Machine-learning estimates, not calculations

Within estimated r²SCAN+rVV10, a Mn2Au(001)/trigonal lanthanum oxide (0001) stack (remark: this method failed a lab check: work of separation) is found to have a work of interfacial separation of 1.53 J m-2.
a ruthenium monosilicide (110)/cubic zinc sulfide (110) stack was studied in estimated r²SCAN+rVV10, where its work of interfacial separation equals 1.22 J m-2.
Within estimated r²SCAN+rVV10, a TiTc(111)/antimony(0001) stack is found to have a work of interfacial separation of 3.4 J m-2.
Within estimated r²SCAN+rVV10, Fm-3m ScB12(110) on R-3c Fe2O3(01-12) (remark: this method failed a lab check: work of separation) is found to have a work of interfacial separation of 2.59 J m-2.
Within estimated r²SCAN+rVV10, Fdd2 Ag2O3(010) on P42/nmc HfO2(100) is found to have a work of interfacial separation of 2.39 J m-2.
Within estimated r²SCAN+rVV10, Pm-3m ScPt3(100) on Fm-3m RbCl(110) (remark: this method failed a lab check: work of separation) is found to have a work of interfacial separation of 0.5 J m-2.
Within estimated r²SCAN+rVV10, a MgAu(111)/RbTbS2(10-14) stack (remark: this method failed a lab check: work of separation) is found to have a work of interfacial separation of 0.9 J m-2.
Pm-3m CsBr(110) on P63/mmc K3Sb(0001) was studied in estimated r²SCAN+rVV10, where its work of interfacial separation equals 0.25 J m-2.